## NaTaNb12O33 (space group Amm2)
ML-r²SCAN results
predicted band gap: 2.1 eV

## CsK3Tl4O4 (cesium potassium thallium oxide) (space group P42/mcm), K monovacancy (VK)
ML-r²SCAN+rVV10 with HSE06 band edges results
remark: further charges may be stable
transition level above valence band (0/-1): 0.3 eV

## Nd2Si2O7/GaN stack
ML-r²SCAN with hybrid band edges results
remark: a learned potential made the glass; this method failed a lab check; 4f levels left out
electron barrier: 2.7 eV

## rhombohedral NdAlO3
ML-DD-RSH-CAM with spin-orbit coupling results
remark: 4f levels left out
predicted band gap: 6.9 eV

## NaLa3Lu2Ti2O12 (space group Pn-3)
ML-PBE0 results
remark: without LO-TO splitting
highest zone-center phonon: 758 cm-1

## LaZn5 on diamond(001)
ML-r²SCAN with HSE06 band edges results
remark: this method failed a lab check
electron barrier: 4.4 eV

## Bi (space group C2/m), dilute Si solute
ML-r²SCAN+rVV10 results
heat of solution from its element: 1.1 eV

## La0.5Y0.5Al0.25Sc0.75O3–KTaxNb1−xO3 (x = 0.5) heterointerface grown on La0.5Bi0.5ScO3(001)
an ML model of a dielectric-dependent hybrid+SOC results
remark: this method failed a lab check
hole barrier from the first layer into the second: -0.1 eV

## Rb2CdBr2Cl2 (space group I4/mmm)
ML-r²SCAN+rVV10 results
electron effective mass: 0.5 m_e

## Al4Ge3 (aluminum germanide) (space group I-4m2)
ML-r²SCAN results
shear modulus: 44 GPa

## orthorhombic AgAlO2, substitutional Sr on the Ag site (SrAg)
ML-r²SCAN with HSE06 band edges results
remark: further charges may be stable
transition level above valence band (+1/0): 2.4 eV

## LuYO3/Ge stack
ML-r²SCAN with hybrid band edges results
remark: a learned potential made the glass; this method failed a lab check
electron barrier: 2.6 eV

## C11H16Y2HgN4 (space group Cm)
ML-r²SCAN+rVV10 results
hole mass: 2.5 m_e

## CuSbS2(001) grown on Li2S(111)
ML-r²SCAN+rVV10 with HSE06 band edges results
valence offset (film less substrate): 0.3 eV

## Y6Au23Ge (yttrium gold germanide) (space group Fm-3m)
ML-r²SCAN results
bulk modulus: 122 GPa

## Na15Zr8IO24 (space group P1)
ML-HSE results
predicted band gap: 4.0 eV